Machine-learning estimates for known or invented materials (not calculations)

Compound & Symmetry & Method & Bare plasma frequency ω_pl [eV] \\
\hline
Hf2Sc2CuRh3 & I4/mmm, No. 139 & ML-r2SCAN & 4.48 \\
Mg3Ag2Zn7 & R-3m, No. 166 & ML-r2SCAN & 5.73 \\